ML-DFT-r2SCAN predicts that FrBiF<sub>6</sub> [R-3] has a m<sub>h</sub> of 19 m_e.
ML-DFT-r2SCAN predicts that Os<sub>3</sub>Pt on a-Al<sub>2</sub>O<sub>3</sub>, with 2 interfacial O atoms per nm² (remark: a learned potential made the glass; this method failed a lab check) has an effective work function of the metal on the dielectric of 5.1 eV.
ML-r2SCAN, quasi-harmonic to first order gives Y<sub>2</sub>Nb<sub>7</sub>Si<sub>5</sub> [P2<sub>1</sub>/c] a mean linear thermal expansion coefficient at 300 K from r2SCAN of 7 ×10⁻⁶ K⁻¹.
ML-DFT-r2SCAN predicts that the (1 1 1) ScPdAu surface [Pmma] has a work function φ of 3.9 eV.